Rough figures, taken from calculations and perturbed at random

approximate HSE06 gives Ca on Hf's site next to interstitial H in monoclinic HfO2 (P21/c) a thermodynamic charge transition level (-1/-3) from the valence band of 4.57 eV.
approximate HSE06 predicts that the F_S substitutional defect and Cl substituting for S side by side in 2H-MoS2 has an energy of the 0/-1 transition above the valence band top of 1.38 eV.
approximate HSE06 predicts that a vacant O site adjacent to the O vacancy in α-Al2O3 has a +4/+2 ionization level above the VBM of 2.78 eV.
approximate HSE06 gives the complex formed by antisite Si on the C sublattice and vanadium substituting for Si in 4H-SiC a trap level Et − Ev (2+/+) of 0.76 eV.
approximate HSE06 gives a vacancy on the O site in ceria (CeO2) (Fm-3m) (remark: a lower state of v_O(+1) may be missing) a position of the +2/+1 level above the VBM of 3.35 eV.
approximate HSE06 gives a complex of a single F atom replacing O and Zr on the La sublattice at nearest-neighbour separation in A-type La2O3 (remark: a level of F_O–Zr_La(-2) may be missing) a ε(-1/-2) above the valence band maximum of 4.72 eV.
approximate HSE06 gives P substituting for Ge beside C on the Ge site in α-Ge a +1/0 ionization level above the VBM of 0.72 eV.
approximate HSE06 predicts that the P-on-Se substitution with the W vacancy as its nearest neighbour in bulk 2H-WSe2 (remark: P_Se–v_W(-3) may not be converged; P_Se–v_W can rearrange into a lower defect) has a ε(-2/-3) − E_V of 1.34 eV.
approximate HSE06 predicts that the 1NN complex of substitutional Si on the In site with an interstitial F atom in c-In2O3 (remark: the host may rearrange around Si_In–F_i(+1); Si_In–F_i(0) is lower with its parts further apart; Si_In–F_i can rearrange into a lower defect) has a transition level above valence band (+1/0) of 1.39 eV.
approximate HSE06 gives a vacant Si site adjacent to a vacant O site in hafnon, HfSiO4 (remark: the host may rearrange around v_O–v_Si(+1); v_O–v_Si can rearrange into a lower defect) a ε(+1/-2) − E_V of 2.58 eV.
approximate HSE06 gives the C_Ga substitutional defect with a vacancy on the Ga sublattice as its nearest neighbour in wurtzite GaN (P63mc) a transition level above valence band (-1/-2) of 1.73 eV.
approximate HSE06 gives C at an O site paired with Ge on the Si site in α-quartz SiO2 (remark: C_O–Ge_Si(+3) can rearrange into a lower defect; C_O–Ge_Si(+3) has rearranged away from the named sites; C_O–Ge_Si(+3) may not be converged; C_O–Ge_Si(+2) has rearranged away from the named sites; C_O–Ge_Si can rearrange into a lower defect; the host may rearrange around C_O–Ge_Si(+3)) a transition level above valence band (+3/+2) of 0.24 eV.
approximate HSE06 gives the V_O-V_O pair in wurtzite ZnO a +2/0 charge-state transition energy above the VBM of 1.6 eV.